Neural-network predictions.

Task: estimate the ML-r2SCAN meta-GGA result for ZrNiGa (P-62m).
Answer: lowest plasma frequency 0.88 eV

Task: estimate the ML-r2SCAN+rVV10 result for BiCuS2 (Pnma) (at 300 K).
Answer: isochoric heat capacity 1.79 MJ/(m³ K)

Q: What does ML-r2SCAN meta-GGA give for the iron molybdenum oxide Fe<sub>2</sub>MoO<sub>6</sub> (No. 29)?
A: The hole polaron binding is 223 meV.

Task: estimate the ML-r2SCAN with HSE06's shift result for Si<sub>0.44</sub>Al<sub>0.34</sub>La<sub>0.22</sub>O<sub>0.69</sub>N<sub>0.69</sub> glass (remark: a learned potential made the glass; this method failed a lab check).
Answer: refractive index at 633 nm 1.963

Task: estimate the ML-r2SCAN meta-GGA result for löllingite (FeAs<sub>2</sub>) (temperature: 300 K).
Answer: lattice thermal conductivity (c) 40 W/(m K)

Q: What does ML-r2SCAN+SOC give for KHCrO<sub>4</sub> (No. 159)?
A: The valence spin splitting is 0.00 meV.

Q: What does ML-r2SCAN shifted to the HSE06 gap give for MgSiP<sub>2</sub> (No. 122)?
A: The refractive index at 589 nm (across c) is 3.04.

Q: What does ML-r2SCAN+rVV10 give for the sodium bismuth indium selenide Na<sub>3</sub>Bi<sub>2</sub>InSe<sub>6</sub> (No. 12)?
A: The volume is 25.5 Å³ per atom.

Task: estimate the ML-r2SCAN meta-GGA result for Ti5HfGa4 (P4/mmm).
Answer: cohesive energy with spin-orbit coupling 4.44 eV/atom

Q: What does ML-r2SCAN+rVV10 give for Y<sub>4</sub>GaS<sub>2</sub>Se (No. 1)?
A: The states at Fermi level with spin-orbit coupling is 0.321 per eV per atom.

Task: estimate the ML-r2SCAN meta-GGA result for intermetallic BaBi<sub>3</sub>Au<sub>9</sub> (No. 12).
Answer: states at Fermi level with spin-orbit coupling 0.325 per eV per atom

Q: What does ML-r2SCAN meta-GGA give for the copper silver antimonide Cu<sub>12</sub>AgSb<sub>3</sub> (No. 47)?
A: The interband ε2 (0.5 eV) is 90.

Q: What does ML-r2SCAN+rVV10 give for ZrSnSb2 (I4/mcm)?
A: The daylight through a 10 nm film is 14.6 %.

Task: estimate the ML-r2SCAN+U result for the thallium iron oxide Tl<sub>2</sub>FeO<sub>5</sub> (No. 62).
Answer: elastic constant (C66) 48.8 GPa

Task: estimate the ML-r2SCAN meta-GGA result for MgIrAl (Pbam).
Answer: resistivity times mean free path along best axis 11.3 ×10⁻¹⁶ Ω m²

Task: estimate the ML-r2SCAN+rVV10 with HSE06 band edges result for the orthorhombic Si<sub>2</sub>N<sub>2</sub>O(110)/cubic BaSnO<sub>3</sub>(110) interface, fit 4.
Answer: conduction offset (film less substrate) 5.06 eV